Machine-learning estimates (not calculations)

* BaBeGeO4 (space group P63), (10-10) surface, from the bulk band edges: ML-HSE06 E_vac − E_VBM 6.8 eV
* K3Si2AgHg2Se2O6 (space group P1, no. 1): ML-r2SCAN ε∞ (r2SCAN) 3.7
* a-Ge13Si7As5Te65Se10 (at.%): ML-r²SCAN+D3 (remark: a learned potential made the glass) ΔE_form 0.0 eV/atom
* ilmenite-type ZnMnO3, neutral O monovacancy, O-rich chemical potentials: ML-r²SCAN+U defect formation enthalpy ΔHf 3.4 eV
* crystalline Zr3W on amorphous SiO2: ML-r2SCAN (remark: a learned potential made the glass; this method failed a lab check) effective work function of the metal on the dielectric 3.6 eV
* orthorhombic perovskite barium titanate (010) on orthorhombic AlInN2(010) [wurtzite (10-10)]: ML-r²SCAN+rVV10 (remark: this method failed a lab check) ideal work of separation (W_sep) 1.3 J m-2
* Ba2PbGeO5 (space group P-1, no. 2): ML-r2SCAN predicted Eg 3.5 eV
* amorphous Hf62Al24Mn14 oxide: ML-r²SCAN+rVV10 (remark: a learned potential made the glass) per-atom formation energy -3.4 eV/atom